Values estimated by a neural network for possibly hypothetical materials (not simulated directly)

Calculations on a NaTaO3/YScO3 heterostructure on LSAT(001) with an ML model of a dielectric-dependent hybrid + SOC (remark: this method failed a lab check) yield a valence band offset (NaTaO3 relative to YScO3) of -0.34 eV.
With ML-r²SCAN+rVV10, we obtain for the (110) surface of BaLaAuO3 [Pna21] (from the bulk band edges) a valence band maximum below the vacuum level of 4.05 eV.
With ML-r²SCAN+rVV10 with HSE06 band edges, we obtain for tetragonal Ba4Sb2O(001) on top of hexagonal InN(11-20), coincidence cell 2 a valence band offset (Ba4Sb2O relative to InN) of 1.25 eV.
With ML-DFT-r2SCAN, we obtain for a Ti5Ge3/ZnTe(110) Schottky contact an interfacial energy of 0.93 J/m².
With ML-G0W0 with spin-orbit coupling, we obtain for LaHfSbO6 [P21] an estimated E_gap of 5.80 eV.
Calculations on monoclinic Na2CdSi2O6 [C2, monoclinic] (evaluated at temperature T = 300 K) with ML-DFT-r2SCAN yield a lattice thermal conductivity κ_l in the absence of isotopic disorder of 2.81 W m-1 K-1.
With ML-r²SCAN+U+rVV10, we obtain for triclinic Ge3CoF8 [P1, triclinic] a conduction-band effective mass of 17.5 m_e.
With ML-DFT-r2SCAN, we obtain for amorphous Ni-Ta-B alloy (14 at.% Ta and 9 at.% B, balance Ni) (remark: a learned potential made the glass) a gravimetric density of 10.69 g/cm3.
With ML-r²SCANh, we obtain for tetragonal Ga4Mo3S7O7 [I4/mmm, tetragonal] a heat of formation of -1.36 eV/atom.
Calculations on triclinic Cs2SnN2 [P-1, triclinic] with ML-G0W0 with spin-orbit coupling yield an estimated E_gap of 2.39 eV.
Calculations on the Sc2O3(110) (bixbyite type)/Tl(0001) interface with ML-r²SCAN+rVV10 (remark: this method failed a lab check) yield an ideal work of separation of 0.60 J/m².
With ML-DFT-r2SCAN, we obtain for NaMg2GaTe4 [P1] (remark: without LO-TO splitting) a maximum zone-center phonon frequency (no LO-TO splitting) of 266 cm⁻¹.
With ML-r²SCAN with HSE06's shift, we obtain for a-Si-La-O (cation ratio Si:La = 59:41) (remark: a learned potential made the glass; this method failed a lab check) an estimated Tauc gap of 6.42 eV.
With ML-r²SCAN with HSE06 band edges, we obtain for a thulium-on-indium substitution in tetragonal CuInSiS4 [I-4, tetragonal] (growth conditions most conducive to defect formation) (remark: further charges may be stable) a midgap formation energy of 0.84 eV.
With ML-r²SCAN with hybrid band edges, we obtain for an a-Hf0.8Ba0.2O1.8 gate dielectric on GaN (remark: a learned potential made the glass; this method failed a lab check) a CBO (barrier for electrons) of 1.99 eV.
With ML-DFT-HSE06, we obtain for monoclinic Rb3TaS4 [P2_1, monoclinic] an estimated E_gap of 3.66 eV.
Calculations on trigonal Mg4AlBIr2O16 [P-3m1, trigonal] with ML-DFT-HSE06 yield an estimated E_gap of 1.09 eV.
Calculations on Ca7GdZn7Cu7Hg2 [Pnma] with ML-DFT-r2SCAN yield a bulk resistivity at room temperature of 42.5 uOhm cm.
With ML-r²SCAN+rVV10, we obtain for a-S-Sb-Te-Ge (14 at.% Sb, 10 at.% Te and 7 at.% Ge, balance S) (remark: a learned potential made the glass) an elastic modulus (E) of 15.7 GPa.
Calculations on tetragonal DyNiSb3 [I-4, tetragonal] with ML-DFT-r2SCAN yield a K_0 of 78 GPa.
Calculations on rhombohedral ordered Ga0.8Al0.2Sb [R3m, rhombohedral] with ML-r²SCAN+rVV10 yield a shear modulus G of 34.3 GPa.
Calculations on the (210) surface of Ba2BN2F [Pnma] (from the bulk band edges) with ML-DFT-HSE06 yield a valence band maximum below the vacuum level of 3.91 eV.
Calculations on a-In-Ba-Ga-O (cation ratio In:Ba:Ga = 54:40:6) with ML-r²SCAN+rVV10 (remark: a learned potential made the glass) yield a formation energy E_f of -2.23 eV/atom.
Calculations on a-GeS9 with ML-r²SCAN+rVV10 (remark: a learned potential made the glass) yield a gravimetric density of 2.22 g/cm3.
Calculations on a-Al-Si-Ta-Sc-O (cation ratio Al:Si:Ta:Sc = 37:31:27:5) with ML-DFT-r2SCAN (remark: a learned potential made the glass) yield an energy of formation of -3.02 eV/atom.
Calculations on double perovskite La2ZnMnO6 with ML-DFT-HSE06 yield a high-frequency dielectric constant of 5.25.
Calculations on triclinic Mn3Ga2Fe6Co15 [P1, triclinic] with ML-DFT-r2SCAN yield a heat of formation of -0.17 eV/atom.
Calculations on Hf2Cr4As9O3 [Immm] with ML-DFT-r2SCAN yield a bulk resistivity at room temperature of 82 uOhm cm.
With ML-DFT-HSE06, we obtain for the (11-1) facet of monoclinic GeMo2O8 [C2/c, monoclinic] (from the bulk band edges) a valence band maximum below the vacuum level of 9.81 eV.
Calculations on the (100) facet of orthorhombic PrO(NO3) [Aem2, orthorhombic] with ML-r²SCAN+U+rVV10 (remark: 4f levels left out) yield a valence band maximum below the vacuum level of 7.78 eV.
Calculations on a-Hf-Al-Sc-Ti-O (cation ratio Hf:Al:Sc:Ti = 51:34:11:4) with ML-r²SCAN with HSE06's shift (remark: a learned potential made the glass; this method failed a lab check) yield an estimated Tauc gap of 4.64 eV.
With ML-r²SCAN+rVV10, we obtain for Na(110) on BaSO4(001) (baryte structure) (remark: this method failed a lab check) an ideal work of separation of 0.30 J/m².